Estimated by a model fitted to DFT

ML-estimated HSE06 gives substitutional Ta on the Ga site and the Re_Ga substitutional defect side by side in wurtzite GaN (remark: shallow levels aren't counted) a ε(+2/+1) referenced to the valence band edge of 2.03 eV. ML-estimated HSE06 predicts that the Ba_Zr-Te_O complex in baddeleyite (ZrO2) has a binding energy associated with Ba_Zr(0) + Te_O(+2) → Ba_Zr–Te_O(+2) of 2.7 eV. ML-predicted HSE06 gives a single Ta atom replacing Zn immediately neighbouring interstitial Ni in zinc-blende ZnSe (remark: shallow levels aren't counted) a 0/-1 charge-state transition energy above the VBM of 2.28 eV. ML-estimated HSE06 predicts that As substituting for N next to a single Sc atom replacing Al in w-AlN has a binding energy (positive if they attract) (Fermi level at mid-gap) of -0.05 eV. estimated HSE06 predicts that interstitially diffusing Ni with charge +1 in C (diamond-cubic) has a kinetic barrier to long-range diffusion of 0.46 eV. estimated HSE06 predicts that substitutional In on the Al site with Nb substituting for Al as its nearest neighbour in α-Al2O3 (remark: shallow levels aren't counted) has a ε(-2/-3) referenced to the valence band edge of 7.98 eV. estimated HSE06 gives the C_Ga-K_Ga complex in zinc-blende GaAs (F-43m) (remark: shallow levels aren't counted) a distance of the +1/0 level below the conduction band of 1.08 eV. ML-estimated HSE06 predicts that Mo occupying one Ga site next to the Sn-on-Ga substitution in β-Ga2O3 has a binding energy (Fermi level at the conduction band's bottom) of -0.03 eV. estimated hybrid DFT (HSE06) gives a pair made of an oxygen interstitial and a vanadium interstitial in diamond cubic Si a binding energy (positive if they attract) (O_i(0) + vanadium_i(+2) → O_i–vanadium_i(+2)) of 0.58 eV. estimated HSE06 predicts that the Al_In-Be_In pair in bixbyite In2O3 (Ia-3) has a complex binding energy with E_F at the conduction band's bottom of -0.04 eV. surrogate r2SCAN predicts that N in interstitial configuration with charge +3 in α-quartz SiO2 has a migration enthalpy of 1.36 eV. ML-predicted HSE06 predicts that the 1NN complex of the Ni-on-Y substitution with interstitial H in cubic Y2O3 (remark: shallow levels aren't counted) has a thermodynamic charge transition level (+2/+1) from the valence band of 0.57 eV. estimated HSE06 predicts that a Se atom occupying a Si site paired with a Mn_i interstitial in 4H-SiC has a neutral complex dissociation energy of 1.05 eV. ML-HSE06 gives a complex of substitutional Si on the N site and Hf on the Si sublattice at nearest-neighbour separation in orthorhombic Si2N2O a binding energy (positive if they attract) (Hf_Si(-2) + Si_N(-1) → Hf_Si–Si_N(-3)) of -0.34 eV. surrogate HSE06 gives the Nb_Hf-Ta_Hf complex in monoclinic HfO2 a pair binding energy (Nb_Hf(-1) + Ta_Hf(0) → Nb_Hf–Ta_Hf(-1)) of 0.14 eV. ML-HSE06 predicts that Mo on Sn's site next to Y on Sn's site in litharge-type SnO (remark: shallow levels aren't counted) has a +2/+1 level, VBM-referenced of 0.24 eV. ML-HSE06 predicts that an extra, interstitial Li atom paired with a Ni_i interstitial in quartz-type GeO2 has a fixed-charge binding energy (q = +1) of 0.21 eV. ML-estimated HSE06 gives the C_Zn-La_Zn pair in zinc-blende ZnTe a binding energy (positive if they attract) (C_Zn(-2) + La_Zn(+1) → C_Zn–La_Zn(-1)) of 1.08 eV. ML-predicted HSE06 gives substitutional Ba on the B sublattice next to an extra, interstitial H atom in cubic BN a Fermi-level-dependent binding energy at mid-gap of 2.81 eV. surrogate HSE06 gives Mo substituting for W paired with the Li_W substitutional defect at nearest-neighbour distance in 2H-WSe2 (P63/mmc) a binding energy of the complex formed via Li_W(-1) + Mo_W(0) → Li_W–Mo_W(-1) of 0.1 eV. surrogate HSE06 gives the 1NN complex of an interstitial N atom with Sr substituting for Sn in rutile SnO2 (remark: shallow levels aren't counted) a CBM-referenced depth of ε(0/-1) of 0.57 eV. surrogate HSE06 gives the first-neighbour pair formed by Ga occupying one Si site and the Al_Si substitutional defect in beta-Si3N4 (P63/m) a binding energy of the complex formed via Al_Si(0) + Ga_Si(-1) → Al_Si–Ga_Si(-1) of 0.2 eV. estimated HSE06 gives Sn at a Ge site paired with a C atom at an interstitial site in diamond-cubic Ge (remark: shallow levels aren't counted) a +1/0 level relative to the VBM of 0.17 eV. ML-HSE06 predicts that the V_Zn-N_i complex in wurtzite ZnO (remark: shallow levels aren't counted) has a transition level for +2/+1 relative to the VBM of 0.55 eV.